# Values estimated by a neural network for possibly hypothetical materials (not calculations)

With ML-r2SCAN+rVV10 with HSE06 band edges, we obtain for a Ba-on-Li antisite defect (Ba_Li) in LiYBaTe3 (Cmcm, orthorhombic) (at the defect's most favorable μ limit) (remark: further charges may be stable) a formation energy with the Fermi level at midgap of 1.6 eV.
Calculations on Co13Ge2 (100) (P-1, triclinic) with ML-DFT-r2SCAN yield an electron work function of 4.7 eV.
Calculations on non-crystalline Hf23La7.1Al5.3O64.6 with ML-r2SCAN+rVV10 (remark: a learned potential made the glass) yield an elastic modulus of 128 GPa.
Calculations on FeAgSe2 (112) (Ibam, orthorhombic) (from the bulk band edges) with ML-DFT-HSE06 yield a VBM depth below vacuum of 6.2 eV.
Calculations on ordered Mg0.5Hg0.25Zn0.25S (P-1, triclinic) (temperature: 300) with ML-DFT-r2SCAN yield a κL (avg., isotopically pure, 300 K, r2SCAN-BTE) of 3.0 W/(m·K).
With ML-r2SCAN+rVV10 with HSE06 band edges, we obtain for the Bi(01-12)/ML BiOBr contact (remark: this method failed a lab check) a ΦBn of -0.3 eV.
Calculations on La5C3 (I4/mcm, tetragonal) with ML-DFT-r2SCAN yield a predicted Eg of 0.0 eV.
Calculations on MgSiN2 (Pnnm, orthorhombic) with ML-r2SCAN+rVV10 yield a predicted Eg of 4.3 eV.